Neural-network predictions for known or invented materials (not simulated directly).

Task: estimate the ML-PBEsol result for NiZn3 (space group R3m).
Answer: Young's modulus E 129 GPa

Task: estimate the ML-r2SCAN result for Cr3Co5 (space group Amm2).
Answer: reflectance at 550 nm 62 %

Q: What does ML-r2SCAN give for Y3ScVGa5AgAs (space group Imm2)?
A: The reflectance at 550 nm is 50 %.

Q: What does ML-r2SCAN give for Y2Cu4InGa3 (space group P-4m2)?
A: The ρ0λ along the best axis is 10 ×10⁻¹⁶ Ω m².

Task: estimate the ML-r²SCAN shifted to the HSE06 gap result for KNa2Be3H9 (space group P-1).
Answer: α_dir(589 nm) 0 per μm

Q: What does ML-r2SCAN give for ScRh6Bi4 (space group P-6)?
A: The imaginary part of the dielectric constant due to interband transitions at 1 eV is 34.

Task: estimate the ML-r2SCAN result for Fe3ZrPt12 (space group P4/mmm).
Answer: maximum integrated spin magnetization within an atomic sphere 3.6 μ_B

Q: What does ML-r²SCAN+rVV10 give for Pb3Al16Si2 (space group Cmmm)?
A: The cohesion energy is 3.6 eV per atom.

Task: estimate the ML-r2SCAN result for CaFSb2In2 (space group P-3m1).
Answer: shear sound velocity 1.8 km/s

Task: estimate the ML-HSE06 result for KBiCl4 (space group C2/c).
Answer: estimated smallest direct gap including spin–orbit coupling (SOC) 3.8 eV

Task: estimate the ML-HSE06 with spin–orbit coupling result for the junction between GaP and In0.5625Al0.4375As0.75Sb0.25, pseudomorphic on InAs(110).
Answer: estimated bandgap of the first layer 0.32 eV

Q: What does ML-r2SCAN give for Ni6ZnSi (space group P4/mmm)?
A: The saturation magnetisation μ_0M_s is 0.28 T.

Task: estimate the ML-r²SCAN+U result for GaZn2VO6 (space group R3).
Answer: spacing between the uppermost valence band and the next one of like spin 0.02 eV

Task: estimate the ML-r2SCAN result for Zr8Ir9Pt3Rh12 (space group R3m).
Answer: small-sphere absorption in water over the 400–700 nm range 11 μm²/μm³

Q: What does ML-r²SCAN+U+rVV10 shifted to the HSE06 gap give for Rb3V2Cl9 (space group P63/mmc)?
A: The ordinary index no at 589 nm (E ⊥ c) is 1.8.

Q: What does ML-HSE06 give for BaCaCuO3 (space group C2/m)?
A: The electronic polarizability αe is 11 Å³ per formula unit.